ML estimates for known or invented materials

crystal, functional, remark, effective work function [eV]
a-HfO2 covered by crystalline PtW, ML-r²SCAN, a learned potential made the glass; this method failed a lab check, 4.5
crystalline V3WN4 on amorphous Al2O3, ML-r²SCAN, a learned potential made the glass; this method failed a lab check, 3.7